Crystal & Space group & Functional & Predicted minimum direct energy gap [eV] \\
\hline
CsRbAsP$_2$ & No. 69 & ML-HSE06 & 1.25 \\
Ba$_3$Ti$_2$O$_7$ & No. 139 & ML-r²SCAN+U & 2.52 \\